| Crystal | Space group | Case | Functional | Remark | Result |
|---|---|---|---|---|---|
| amorphous As22Se78 | - | - | ML-r2SCAN+D3 | a learned potential made the glass | formation energy 0.04 eV/atom |
| Ba3Hf on amorphous HfO2 | - | - | ML-r2SCAN | a learned potential made the glass; this method failed a lab check | effective work function 3.26 eV |
| Ac4N2Se3 | C2/c | Se on N's site, in the growth that favours it most | ML-r2SCAN+rVV10 with HSE06 band edges | further charges may be stable | formation energy with Fermi level in mid gap 0.85 eV |
| ZrFeSi(013) surface | Pnma | - | ML-r2SCAN | - | work function 4.00 eV |
| H dissolved in Ru at 800 K | - | - | ML-r2SCAN | - | free energy of segregation to grain boundaries -0.49 eV |
| S6As3N | R-3 | - | ML-r2SCAN+rVV10 | - | electron effective mass 0.93 electron masses |
| Bi | C2/m | dilute-limit Al incorporation | ML-r2SCAN+rVV10 | - | heat of solution from its element 0.59 eV |
| SrSnO3–Ba0.5Ca0.5Sn0.75Ti0.25O3 heterointerface, coherently strained to (001)-oriented LaAlO3 | - | - | an ML model of a dielectric-dependent hybrid + SOC | this method failed a lab check | hole barrier from the first layer into the second -0.21 eV |